Crystal & Theory & Remark & Energy of formation [eV atom⁻¹] \\
\hline
amorphous Si58Ti23Y19 oxynitride with 27% N & ML-DFT-r2SCAN & a learned potential made the glass & -2.6 \\